Surrogate-model predictions

a film of cubic KCl(110) on orthorhombic CaTiO$_3$(100) was studied in ML-r2SCAN+rVV10, where its work of separation equals 0.48 J/m^2.
Within ML-r2SCAN+rVV10, the Sr(111)/BaF$_2$(110) interface (remark: this method failed a lab check: a work of adhesion's change between two substrates) is found to have a work of separation of 0.49 J/m^2.